| Compound | Method | Interfacial energy γ [J m⁻²] |
|---|---|---|
| VSi2/6H-SiC(000-1) Schottky junction | ML-r2SCAN | 2.6 |
| Gd5Si3 on AlSb(110) | ML-r2SCAN | -0.2 |
| PtGe/InGaP2(001) Schottky junction | ML-r2SCAN | 0.7 |
| HfW2/β-Ga2O3(100) Schottky junction | ML-r2SCAN | -2.2 |